In place of calculations or measurements, all entries below give a machine-learned model's estimate of what the named method would yield. Some random noise has been added.

Going by ML-HSE06, the trapping energy (energy released when the neutral cluster binds one more neutral interstitial) for the complex formed when an interstitial Co atom joins the vacancy-centred S2V cluster in diamond-cubic Ge (No. 227) should be about 2.66 eV.
For a system consisting of a Bi_Si-H_C pair in 4H-silicon carbide (#186), the ML-HSE06 binding energy (positive if they attract) (between neutral defects) is 4.2 eV.
The ML-r2SCAN data give the segregation energy per dopant atom for the FeGe (FeSi type)/Ge (110) interface with one Sb atom in place of a host Ge atom (remark: an idealized interface) as -1.1 eV.
The table lists the ML-r2SCAN interface segregation energy for C on a host lattice site at the interface of Hf<sub>2</sub>Si (CuAl2 type) on Ge (001) (remark: an idealized interface) as -2.4 eV.
Based on ML-r2SCAN+rVV10, the work of adhesion (energy per area to part the interface into relaxed surfaces, leaving the impurity where the energy is lower) for the Bi (0001)/fluorite-structured CoSi<sub>2</sub> (111) junction incorporating 13.1 atoms of H per square nanometre (remark: this method has passed no lab check, and failed one on pairs that react) is estimated at about 0.2 J/m2.
Using ML-r2SCAN, we find that the relaxed work of adhesion for the interface between K (110) and rock salt-structured TiN (110) containing B at 3.5 atoms per nm² (remark: not checked against measurements) is 0.3 J/m2.
The short answer is that the ML-r2SCAN+rVV10 impurity-modified work of separation for TiN (001)/B-terminated aluminium diboride-structured MgB<sub>2</sub> (0001) with an amount of N equivalent to 0.09 ML between film and substrate (remark: this method has passed no lab check, and failed one on pairs that react) is about 1.5 J/m2.
For Fe on the W sublattice as a nearest neighbour of one N atom adsorbed on the sheet in single-layer WS<sub>2</sub>, the pair dissociation energy (energy needed to split the neutral pair into isolated neutral defects) at the ML-HSE06 level of theory is about 1.26 eV.
Our ML-HSE06 estimate of the total neutral-cluster binding energy for the Zn3GeV cluster in Si-I is 6.20 eV.
Estimated binding energy E_b for neutral defects (energy cost of separating the pair) for a defect pair of Ru on the Cd site and a vacancy on the Te sublattice in zinc-blende cadmium(II) telluride (ML-HSE06): 0.4 eV.
Next is the Na-on-Mo substitution in the first coordination shell of one Si atom in place of a host S atom in single-layer MoS<sub>2</sub>, where ML-HSE06 puts the defect-pair binding energy (all species neutral, positive for attraction) at 1.5 eV.
At the ML-r2SCAN level, the film-substrate work of separation (including relaxation, with the impurity remaining on the surface where it is more stable) for CuAl2-structured Ta<sub>2</sub>Si (101) coated with Bi (0001), with Al at a coverage of 0.57 ML at the boundary (remark: not checked against measurements) is 1.0 J/m2.
